Neural-network predictions (not simulated directly)

formula; functional; remark; ΔE_f [eV per atom]
amorphous Se23Si19Sb13S35Te10; ML-r2SCAN+D3; a learned potential made the glass; -0.38
a-Si12Te88 (at.%); ML-r2SCAN+D3; a learned potential made the glass; 0.08
a-Si0.81Y0.19O0.953N0.635; ML-DFT (r2SCAN); a learned potential made the glass; -2.25
amorphous Al59La30Si6Ta5 oxide; ML-DFT (r2SCAN); a learned potential made the glass; -3.32
amorphous Si7Se93; ML-r2SCAN+D3; a learned potential made the glass; -0.01
amorphous Al38Rh33La20Si9 oxide; ML-DFT (r2SCAN); a learned potential made the glass; -2.80
amorphous Si60Mg24Y16 oxynitride with 23% N; ML-DFT (r2SCAN); a learned potential made the glass; -2.60
a-Si6As12Te14Se68 (at.%); ML-r2SCAN+D3; a learned potential made the glass; -0.03
a-Ga56Ge18Si26 (at.%); ML-r2SCAN+D3; a learned potential made the glass; -0.40
a-Sb12Se88 (at.%); ML-r2SCAN+D3; a learned potential made the glass; 0.04
a-(SiO2)0.582(Al2O3)0.241(La2O3)0.177; ML-DFT (r2SCAN); a learned potential made the glass; -3.21
amorphous Se73Y14Ti13 oxide; ML-DFT (r2SCAN); a learned potential made the glass; -1.93
a-(La2O3)0.29(MgO)0.426(SiO2)0.284; ML-DFT (r2SCAN); a learned potential made the glass; -3.30
a-Si0.63Ta0.37O1.09N0.73; ML-DFT (r2SCAN); a learned potential made the glass; -2.07
amorphous As60Al40 oxynitride with 26% N; ML-DFT (r2SCAN); a learned potential made the glass; -1.93
a-As10Se84S6 (at.%); ML-r2SCAN+D3; a learned potential made the glass; 0.06
amorphous Si20Ga7Se73; ML-r2SCAN+D3; a learned potential made the glass; -0.31
a-Si0.85Y0.15O1.68N0.17; ML-DFT (r2SCAN); a learned potential made the glass; -2.83
a-(Al2O3)0.676(Sc2O3)0.126(SiO2)0.198; ML-DFT (r2SCAN); a learned potential made the glass; -3.18
amorphous Si7Ga7Se59Te27; ML-r2SCAN+D3; a learned potential made the glass; -0.12
a-(SrO)0.62(SiO2)0.35(TiO2)0.03; ML-DFT (r2SCAN); a learned potential made the glass; -3.19
a-Si0.55Ta0.41Y0.04O1.99N0.13; ML-DFT (r2SCAN); a learned potential made the glass; -2.82
a-Si0.82Ti0.09Ta0.09O1.18N0.58; ML-DFT (r2SCAN); a learned potential made the glass; -2.22
amorphous Ga15Ge7Sb7Se71; ML-r2SCAN+D3; a learned potential made the glass; -0.26